Estimates for ideal, clean interfaces

Q: What does surrogate r2SCAN+rVV10 give for a PtGeSe(010)/InP(100) junction?
A: The interface separation energy is 0.84 J m⁻².